Task: estimate the ML-r2SCAN result for a MgNi/a-HfO$_2$ stack, with 4.5 O/nm² at the interface (remark: a learned potential made the glass).
Answer: unrelaxed work of separation 3.52 J/m²

Q: What does ML-r2SCAN give for a Sc/a-SiO$_2$ stack (remark: a learned potential made the glass)?
A: The unrelaxed work of separation is 4.06 J/m².